Machine-learning estimates, not calculations

Compound	System	Functional	Migration barrier [eV]
3C-CSi	interstitial arsenic (Asᵢ) diffusion, triply positive	ML-estimated r²SCAN	3.41